Estimates, from a fitted model

Columns: ML-estimated formation enthalpy per atom [eV per atom]; ML-estimated melting temperature T_m [K]; ML-estimated polycrystalline shear modulus [gigapascals]; ML-estimated Young's modulus [GPa]; ML-estimated Debye temperature Θ_D [K]
Rb4Ge9 -0.21, 880, 12.9, 32.3, 198
Rb2As3 -0.47, 880, 8.9, 22.9, 163
CoTe -0.20, 1300, 43.1, 113, 266
Nb5V4 -0.04, 2100, 38.6, 100, 298
Ti2TeO6 -2.55, 1500, 57, 145, 464
Ni3In2 -0.22, 1200, 53, 145, 306
BiSe3 -0.22, 820, 14.6, 36.5, 155
Nb10.7Ni2.3 (R-3m, rhombohedral) -0.09, 1800, 52, 151, 301
Cs2MoBr6 -1.39, 840, 6.3, 16.0, 117
Ca6Mn23 -0.03, 1300, 41.8, 102, 333
NdH12Br3O6 -1.30, 570, 10.5, 26.5, 257
Ag4TeO5 -0.56, 1100, 23.2, 61, 237
Sn7Sb10 -0.06, 640, 21.5, 59, 196
InCl3 -1.40, 680, 7.8, 20.0, 166
GaClF8 -1.62, 300, 9.5, 23.9, 236
BaTb2CuO5 -3.06, 2200, 65, 167, 389
NiRuF6 -2.04, 900, 27.9, 64, 327
Pd0.05Bi1.85Sb0.15Te3 -0.17, 850, 18.7, 48.0, 158
Pd3Pt -0.03, 1800, 56, 156, 268
CdCoTe2 -0.27, 1100, 16.3, 45.0, 175
CrPd5Au6 -0.13, 1400, 44.8, 125, 213
Cs2NaGaBr6 -1.71, 770, 7.9, 20.1, 141
Fe2(TeO4)3 -1.29, 1300, 73, 185, 487
AuH 0.23, 620, 16.8, 45.8, 160
ScC (Fm-3m, cubic) -0.71, 2600, 107, 261, 746
Cs2W2O7 -2.32, 1100, 21.9, 56, 219
Sr3N2 -0.70, 1500, 27.1, 69, 292
Tb3InNiS7 -1.68, 1600, 32.8, 85, 282
TbNi2H2 -0.46, 1300, 49.9, 131, 358
YbHTe (R-3m) -1.14, 1300, 26.7, 66, 198
HfGa12 -0.18, 650, 31.1, 83, 253
Gd3Al2 -0.43, 1400, 33.4, 82, 239